Surrogate-model predictions

crystal; symmetry; system; method; remark; result
h-BN; P63/mmc; first-neighbour pair formed by the B_N substitutional defect and P on the N sublattice; surrogate HSE06; shallow levels aren't counted; -1/-2 thermodynamic level below the CBM 1.04 eV
baddeleyite-type HfO2; -; B atom occupying a Hf site paired with Si at a Hf site; estimated HSE06; -; E_B (neutral) 1.04 eV
monoclinic ZrO2; -; Ge on Zr's site next to Mo on Zr's site; ML-estimated HSE06; shallow levels aren't counted; location of ε(0/-2) above the valence band edge 3.72 eV
wurtzite AlN; -; Li on Al's site next to interstitial N; surrogate HSE06; -; binding energy (Fermi level at the valence band's top) 2.8 eV
alpha-Al2O3; R-3c; sodium at an aluminum site beside an iron atom occupying an aluminum site; estimated HSE06; -; energy released by the reaction Fe_Al(0) + Na_Al(-1) → Fe_Al–Na_Al(-1) 1.02 eV
fluorite CaF2; -; S on F's site next to a vacancy of F; ML-predicted HSE06; -; energy gain upon S_F(0) + v_F(+1) → S_F–v_F(+1) 0.84 eV
4H-SiC; P63mc; boron in place of one carbon atom paired with an extra, interstitial chromium atom; estimated HSE06; shallow levels aren't counted; transition level below conduction band (+2/+1) 2.88 eV
bixbyite In2O3; -; Be at an interstitial site and the F_i defect side by side; ML-HSE06; -; pair binding energy at total charge +2 0.34 eV
quartz-type GeO2; -; N interstitial immediately neighbouring a single B atom replacing Ge; ML-predicted HSE06; shallow levels aren't counted; 0/-1 level relative to the VBM 4.08 eV
ZnTe; F-43m; Mo migration by the interstitial mechanism, zinc-blende, charge +3; ML-r2SCAN; -; kinetic barrier to long-range diffusion 1.39 eV
zinc-blende ZnSe; -; Ca on Zn's site next to a vacancy of Zn; ML-estimated HSE06; -; binding energy for E_F pinned at the conduction band's bottom 0.24 eV
HfZrO4; Pc; substitutional Ca on the Hf sublattice paired with a Sc atom occupying a Zr site, an ordered alloy; surrogate HSE06; shallow levels aren't counted; transition level above valence band (0/-1) 0.99 eV
hafnon (HfSiO4); -; nearest-neighbor pair of a Sc atom occupying a Hf site and B substituting for Si; ML-HSE06; shallow levels aren't counted; depth of the +1/0 level below the CBM 6.9 eV
wurtzite GaN; P63mc; Ga_i interstitial beside Fe on the Ga site; ML-HSE06; shallow levels aren't counted; position of the +2/0 level above the VBM 2.62 eV
α-quartz SiO2; -; Hf_Si substitution beside B substituting for Si; surrogate HSE06; shallow levels aren't counted; transition level above valence band (0/-1) 2.1 eV
GaP; F-43m; Mo interstitial in the 0 charge state, zinc-blende; ML-predicted HSE06; -; hopping barrier for long-range diffusion 1.44 eV